Properties predicted by machine learning for materials that may not exist.

ML-r2SCAN+rVV10 gives Ba4Y4Cu4Se9S3 (R3) an effective hole mass of 1.04 m₀. ML-r2SCAN+rVV10 gives bilayer HfS2 (remark: this method failed a lab check) a reversible work of separation per unit interface area of 0.273 J/m². ML-r2SCAN+rVV10 gives Si-Ca-Al-O-N glass (cation ratio Si:Ca:Al = 43:29:28, N/(N+O) = 0.31) (remark: a learned potential made the glass) a Young modulus of 114 GPa. ML-DFT-r2SCAN gives Zn–Sb–Se glass (7 at.% Zn, 22 at.% Sb and 71 at.% Se) (remark: a learned potential made the glass) an ε(0) of 19.6. ML-r2SCAN+rVV10 predicts that the lithium samarium yttrium telluride LiSm2YTe5 (R3, No. 146) has a me* of 0.61 m₀. ML-DFT-PBEsol predicts that intermetallic Sc6FeInBi (21-30) (P-6, No. 174) has a surface energy γ of 1.22 J/m². ML-r2SCAN+rVV10 gives amorphous Al60Sr21Ti19 oxide (remark: a learned potential made the glass) a Young modulus of 100 GPa. ML-DFT-r2SCAN gives LiOsMoO6 (P42nm) a me* of 1.61 m₀. an ML model of a learned potential predicts that amorphous Al43La39As18 oxide has a dens. of 4.60 g cm⁻³. ML-r2SCAN with HSE06 band edges predicts that a Ca interstitial in calcium zinc oxide CaZn7O8 (P3m1, No. 156) (Δμ at the growth limit of lowest defect ΔHf) (remark: further charges may be stable) has a defect formation energy E^f for a mid-gap Fermi level of 0.66 eV. ML-r2SCAN with hybrid band edges gives amorphous Ba0.5In0.5O1.71N0.19 on SiGe (remark: a learned potential made the glass; this method failed a lab check) a conduction band offset (Ba0.5In0.5O1.71N0.19 relative to SiGe) of 0.33 eV. ML-DFT-r2SCAN predicts that the rhodium ruthenium iridium selenide Rh2RuIrSe8 (P2/m, No. 10) has a plasma frequency ωp of 2.66 eV.